Within ML-r²SCAN, cubic AsC4Co3 (Pm-3m, No. 221) is found to have a mean linear thermal expansion at 300 K of 9.4 ppm/K.
The (10-10) facet of hexagonal Fe6Ga45Hf4 (P-62m, No. 189) was studied in ML-r²SCAN, where its work function equals 4.32 eV.
Si0.8N0.2O1.9 on top of GaN was studied in ML-r2SCAN with hybrid band edges (remark: a learned potential made the glass; this method failed a lab check), where its electron barrier equals 3.73 eV.
Cmc21 MoP2(010) on a R-3c AlF3(01-12) substrate was studied in ML-r2SCAN+rVV10 with HSE06 band edges (remark: this method failed a lab check), where its electron barrier equals 3.16 eV.
Within ML-r²SCAN, tetragonal Ga5NiZr (P4/mmm, No. 123) is found to have a shear modulus of 43.3 GPa.
Within ML-r2SCAN with HSE06's shift, amorphous Zr60Fe40 oxide (remark: a learned potential made the glass; this method failed a lab check) is found to have a predicted Tauc gap of 4.27 eV.
Within ML-HSE, N_O in rhombohedral IrO6Y3 (R-3, No. 148) (remark: further charges may be stable) is found to have a transition level above valence band (0/-1) of 0.87 eV.
Within ML-r2SCAN with HSE06 band edges, GaP(001) covered by Zr2Si (remark: this method failed a lab check) is found to have an electron barrier of 1.05 eV.
Within ML-r²SCAN, AlGaAs2(001) covered by ZrB2 is found to have an interface energy of 1.58 J/m².
Mo(110) on MgTiO3(0001) (ilmenite structure) was studied in ML-r2SCAN+rVV10 with HSE06 band edges, where its electron barrier equals 0.64 eV.
Within ML-r2SCAN+rVV10, amorphous Ge–Te–S (25 at.% Ge, 52 at.% Te and 23 at.% S) (remark: a learned potential made the glass) is found to have a formation energy of -0.04 eV/atom.
Within ML-r2SCAN+rVV10 with HSE06 band edges, monolayer Bi2Te3/As(0001) (remark: this method failed a lab check) is found to have an electron barrier of -0.57 eV.